Machine-learning estimates for known or invented materials (not calculations):

With ML-DFT (r2SCAN), we obtain for Fe7GaAl4(10-10) (P-3m1, trigonal) a work function Φ of 4.40 eV.